# Neural-network predictions

We ran ML-r²SCAN+rVV10 with HSE06 band edges on Pm-3m Ca3SnO(110) on Pm-3m Mg3NF3(100) and found that its valence offset (film less substrate) is 4.32 eV.
When Te2O5(100) (P2_1) on a PbTiO3(100) (P4mm) substrate is calculated with ML-r²SCAN+rVV10 with HSE06 band edges, the valence offset (film less substrate) is -1.80 eV.
When ZnS(111)A (F-43m) on a CsICl2(12-32) (R-3m) substrate is calculated with ML-r²SCAN+rVV10 with HSE06 band edges, the valence offset (film less substrate) is 0.70 eV.
We ran ML-r²SCAN+rVV10 with HSE06 band edges on Ho2O3(110) (Ia-3) on a NdTe(100) (Fm-3m) substrate (remark: 4f levels left out) and found that its valence offset (film less substrate) is -3.57 eV.